Values estimated by a neural network for known or invented materials (not calculations).

amorphous 51TiO2–26SiO2–23GeO2 (mol%) by ML-r2SCAN with HSE06's shift (remark: a learned potential made the glass; this method failed a lab check) -> refractive index at 633 nm 1.909
amorphous Si68Ti32 oxide by ML-r2SCAN with HSE06's shift (remark: a learned potential made the glass; this method failed a lab check) -> refractive index at 633 nm 1.675
amorphous B0.61Ba0.25Al0.14O0.524N0.567 by ML-r2SCAN with HSE06's shift (remark: a learned potential made the glass; this method failed a lab check) -> refractive index at 633 nm 1.800
amorphous 63SrO–23GeO2–14SiO2 (mol%) by ML-r2SCAN with HSE06's shift (remark: a learned potential made the glass; this method failed a lab check) -> refractive index at 633 nm 1.754
amorphous 40.8Al2O3–59.2BaO (mol%) by ML-r2SCAN with HSE06's shift (remark: a learned potential made the glass; this method failed a lab check) -> refractive index at 633 nm 1.737
amorphous 58La2O3–30Nb2O5–12Bi2O3 (mol%) by ML-r2SCAN with HSE06's shift (remark: a learned potential made the glass; this method failed a lab check) -> refractive index at 633 nm 2.135
amorphous Si0.88B0.12O0.384N1.038 by ML-r2SCAN with HSE06's shift (remark: a learned potential made the glass; this method failed a lab check) -> refractive index at 633 nm 1.892
amorphous Hf81Ta19 oxide by ML-r2SCAN with HSE06's shift (remark: a learned potential made the glass; this method failed a lab check) -> refractive index at 633 nm 2.111
amorphous Lu48Al38Hf14 oxide by ML-r2SCAN with HSE06's shift (remark: a learned potential made the glass; this method failed a lab check) -> refractive index at 633 nm 1.891
amorphous Al0.82La0.1Y0.08O0.947N0.368 by ML-r2SCAN with HSE06's shift (remark: a learned potential made the glass; this method failed a lab check) -> refractive index at 633 nm 1.881
amorphous 71.4Ta2O5–21.4SiO2–7.1Y2O3 (mol%) by ML-r2SCAN with HSE06's shift (remark: a learned potential made the glass; this method failed a lab check) -> refractive index at 633 nm 2.015
amorphous 51.9SnO2–23.4In2O3–18.2ZnO–6.5Ga2O3 (mol%) by ML-r2SCAN with HSE06's shift (remark: a learned potential made the glass; this method failed a lab check) -> refractive index at 633 nm 2.082